# ML estimates for possibly hypothetical materials

Calculations on CaCrNiO5 in P21/c with ML-HSE06 hybrid DFT yield an estimated fundamental gap including spin–orbit effects of 2.65 eV.
With ML-r2SCAN+rVV10, we obtain for HgSb2Cl6 in P-31m, no. 162 an estimated fundamental gap including spin–orbit effects of 1.91 eV.